Estimated by a model fitted to DFT

Q: What does ML-estimated r2SCAN+rVV10 give for CuZn(110) on TiO2(101) (rutile structure) (remark: this method failed a lab check: a work of adhesion's change between two substrates)?
A: The separation work is 0.94 J m-2.

Q: What does ML-estimated r2SCAN+rVV10 give for Im-3m Nb(100) on I4/mcm V5Si3(100)?
A: The ideal work of separation (W$_{sep}$) is 5.45 J m-2.

Q: What does ML-estimated r2SCAN+rVV10 give for tetragonal SnO$_{2}$ (100) covered by post-perovskite CaPtO$_{3}$ (010)?
A: The ideal work of separation (W$_{sep}$) is 1.6 J m-2.

Task: estimate the ML-estimated r2SCAN+rVV10 result for rhombohedral MnTiO$_{3}$ (01-12) covered by hexagonal Pt$_{2}$B (10-10) (remark: this method failed a lab check: work of separation).
Answer: ideal work of separation (W$_{sep}$) 1.82 J m-2